TaTi2Co3(11-20) surface in R3m, #160 by ML-r²SCAN => surface energy γ 2.53 J/m2
CaScBO4 in Pnma, #62, native scandium interstitial by ML-HSE06 (remark: further charges may be stable) => (+1/0) CTL above the VBM 5.45 eV
Fe2NiO4 in Cmce, #64, neutral vacant oxygen site, O-rich regime by ML-r2SCAN+U => defect formation enthalpy ΔHf 4.07 eV
amorphous Hf60Mg25Ti15 oxide by ML-r²SCAN (remark: a learned potential made the glass) => ε(0) 18.8
amorphous Si49Al34La17 oxide by ML-r²SCAN (remark: a learned potential made the glass) => predicted gap with tail states 4.33 eV
Sn0.8Tb0.2O1.9/GaN heterojunction by ML-r2SCAN with hybrid band edges (remark: a learned potential made the glass; this method failed a lab check; 4f levels left out) => conduction-edge offset (Sn0.8Tb0.2O1.9 minus GaN) -0.83 eV
Bi2Se3 monolayer on an IrO2(110) electrode by ML-r2SCAN+rVV10 with HSE06 band edges (remark: this method failed a lab check) => φBn -0.23 eV
Ag16Ga8Al8Se31S in P1 by ML-HSEsol => predicted bandgap energy 1.89 eV